Values estimated by a neural network (not simulated directly):

With ML-r2SCAN+U+rVV10, we obtain for Co8AsP7O28 in P1 (remark: without LO-TO splitting) a highest zone-center phonon of 1202 cm⁻¹.
With ML-r2SCAN+rVV10, we obtain for SnBe4BaO7 in P6_3mc (remark: without LO-TO splitting) a highest zone-center phonon of 930 cm⁻¹.
With ML-DFT (r2SCAN), we obtain for PdY in P4/nmm (remark: without LO-TO splitting) a highest zone-center phonon of 157 cm⁻¹.
With ML-DFT (r2SCAN), we obtain for BaMgMo2O8 in P-3m1 (remark: without LO-TO splitting) a highest zone-center phonon of 972 cm⁻¹.
With ML-DFT (r2SCAN), we obtain for GdInS3 in Pnma (remark: without LO-TO splitting) a highest zone-center phonon of 329 cm⁻¹.
Calculations on In2MgSiP4 in I-42m with ML-r2SCAN+rVV10 (remark: without LO-TO splitting) yield a highest zone-center phonon of 459 cm⁻¹.
With ML-r2SCANh, we obtain for CdMgRb2As2 in P-4m2 (remark: without LO-TO splitting) a highest zone-center phonon of 245 cm⁻¹.
Calculations on InCo2Sc in Fm-3m with ML-DFT (r2SCAN) (remark: without LO-TO splitting) yield a highest zone-center phonon of 254 cm⁻¹.
With ML-DFT (r2SCAN), we obtain for LaOSe in Cmce (remark: without LO-TO splitting) a highest zone-center phonon of 465 cm⁻¹.
Calculations on Ga3CuCo in Imm2 with ML-DFT (r2SCAN) (remark: without LO-TO splitting) yield a highest zone-center phonon of 286 cm⁻¹.
Calculations on TlSc2C in P6_3/mmc with ML-DFT (r2SCAN) (remark: without LO-TO splitting) yield a highest zone-center phonon of 527 cm⁻¹.
With ML-r2SCAN+rVV10, we obtain for C14H12CuN8S2 in P-1 (remark: without LO-TO splitting) a highest zone-center phonon of 3341 cm⁻¹.